| Crystal | Method | Remark | Refractive index at 633 nm |
|---|---|---|---|
| amorphous Zr55Hf29Sc16 oxide | ML-r²SCAN with HSE06's shift | a learned potential made the glass; this method failed a lab check | 2.16 |
| amorphous silicon lithium scandium titanium oxide (Li/(Si+Li+Sc+Ti) = 0.18, Sc/(Si+Li+Sc+Ti) = 0.15, Ti/(Si+Li+Sc+Ti) = 0.03) | ML-r²SCAN with HSE06's shift | a learned potential made the glass; this method failed a lab check | 1.60 |
| amorphous hafnium scandium lanthanum oxide (Sc/(Hf+Sc+La) = 0.28, La/(Hf+Sc+La) = 0.08) | ML-r²SCAN with HSE06's shift | a learned potential made the glass; this method failed a lab check | 2.09 |
| amorphous SiC0.329N0.1 (density 2.215 g/cm³) | ML-r²SCAN with HSE06's shift | a learned potential made the glass; this method failed a lab check | 3.4 |
| amorphous germanium strontium aluminum oxide (Sr/(Ge+Sr+Al) = 0.32, Al/(Ge+Sr+Al) = 0.13) | ML-r²SCAN with HSE06's shift | a learned potential made the glass; this method failed a lab check | 1.73 |
| amorphous hafnium yttrium lanthanum oxide (Hf0.76Y0.21La0.03O1.88) | ML-r²SCAN with HSE06's shift | a learned potential made the glass; this method failed a lab check | 2.07 |
| amorphous silicon boron phosphorus oxide (B/(Si+B+P) = 0.26, P/(Si+B+P) = 0.18) | ML-r²SCAN with HSE06's shift | a learned potential made the glass; this method failed a lab check | 1.47 |
| amorphous Al68Cu32 oxide | ML-r²SCAN with HSE06's shift | a learned potential made the glass; this method failed a lab check | 1.79 |
| amorphous SiAlZrON (19.3 at.% Si, 11.5 at.% Al, 6.3 at.% Zr, 51.5 at.% O and 11.3 at.% N) | ML-r²SCAN with HSE06's shift | a learned potential made the glass; this method failed a lab check | 1.77 |
| amorphous titanium silicon magnesium oxide (Si/(Ti+Si+Mg) = 0.36, Mg/(Ti+Si+Mg) = 0.12) | ML-r²SCAN with HSE06's shift | a learned potential made the glass; this method failed a lab check | 1.94 |
| amorphous silicon gallium zinc oxide (Ga/(Si+Ga+Zn) = 0.23, Zn/(Si+Ga+Zn) = 0.14) | ML-r²SCAN with HSE06's shift | a learned potential made the glass; this method failed a lab check | 1.58 |
| amorphous Al55La23Ga19Ti3 oxide | ML-r²SCAN with HSE06's shift | a learned potential made the glass; this method failed a lab check | 1.82 |
| amorphous strontium tantalum zirconium oxide (Ta/(Sr+Ta+Zr) = 0.26, Zr/(Sr+Ta+Zr) = 0.19) | ML-r²SCAN with HSE06's shift | a learned potential made the glass; this method failed a lab check | 1.91 |
| amorphous Si90B10 oxide | ML-r²SCAN with HSE06's shift | a learned potential made the glass; this method failed a lab check | 1.46 |
| amorphous Te56Si23Bi17Al4 oxide | ML-r²SCAN with HSE06's shift | a learned potential made the glass; this method failed a lab check | 2.04 |
| amorphous SiYAlON (31.9 at.% Si, 6.6 at.% Y, 2.5 at.% Al, 22.4 at.% O and 36.6 at.% N) | ML-r²SCAN with HSE06's shift | a learned potential made the glass; this method failed a lab check | 1.93 |
| amorphous Si43Y42Al15 oxynitride with 15% N | ML-r²SCAN with HSE06's shift | a learned potential made the glass; this method failed a lab check | 1.82 |
| amorphous lanthanum hafnium gallium oxide (Hf/(La+Hf+Ga) = 0.22, Ga/(La+Hf+Ga) = 0.12) | ML-r²SCAN with HSE06's shift | a learned potential made the glass; this method failed a lab check | 2.05 |
| amorphous Al52Mg18Hf19Nb11 oxide | ML-r²SCAN with HSE06's shift | a learned potential made the glass; this method failed a lab check | 1.85 |
| tungsten boron hafnium oxynitride glass (W₀.₆₄B₀.₂Hf₀.₁₆O₁.₂₇N₀.₈₄₇) | ML-r²SCAN with HSE06's shift | a learned potential made the glass; this method failed a lab check | 2.30 |
| amorphous In55Hf23Si22 oxide | ML-r²SCAN with HSE06's shift | a learned potential made the glass; this method failed a lab check | 1.94 |
| amorphous gallium aluminum zirconium oxide (Al/(Ga+Al+Zr) = 0.29, Zr/(Ga+Al+Zr) = 0.2) | ML-r²SCAN with HSE06's shift | a learned potential made the glass; this method failed a lab check | 1.89 |
| amorphous In-Ga-La-O (cation ratio In:Ga:La = 47:34:19) | ML-r²SCAN with HSE06's shift | a learned potential made the glass; this method failed a lab check | 2.03 |
| amorphous tungsten tantalum zirconium oxide (Ta/(W+Ta+Zr) = 0.29, Zr/(W+Ta+Zr) = 0.1) | ML-r²SCAN with HSE06's shift | a learned potential made the glass; this method failed a lab check | 1.95 |
| amorphous SiYAlON (18.9 at.% Si, 16.6 at.% Y, 3.1 at.% Al, 49.1 at.% O and 12.3 at.% N) | ML-r²SCAN with HSE06's shift | a learned potential made the glass; this method failed a lab check | 1.85 |
| amorphous Te63La37 oxide | ML-r²SCAN with HSE06's shift | a learned potential made the glass; this method failed a lab check | 2.05 |
| amorphous Zn78Sb17W5 oxide | ML-r²SCAN with HSE06's shift | a learned potential made the glass; this method failed a lab check | 2.05 |
| amorphous Al63Si27N10 at 1.921 g/cm³ | ML-r²SCAN with HSE06's shift | a learned potential made the glass; this method failed a lab check | 3.2 |
| amorphous silicon lutetium oxide (Si0.83Lu0.17O1.915) | ML-r²SCAN with HSE06's shift | a learned potential made the glass; this method failed a lab check | 1.55 |
| amorphous SiBON (34.3 at.% Si, 7.5 at.% B, 14.5 at.% O and 43.6 at.% N) | ML-r²SCAN with HSE06's shift | a learned potential made the glass; this method failed a lab check | 1.90 |
| amorphous P-C-H (34 at.% C and 11 at.% H, balance P, density 1.821 g/cm³) | ML-r²SCAN with HSE06's shift | a learned potential made the glass; this method failed a lab check | 2.54 |
| amorphous titanium magnesium oxide (Mg/(Ti+Mg) = 0.26) | ML-r²SCAN with HSE06's shift | a learned potential made the glass; this method failed a lab check | 2.26 |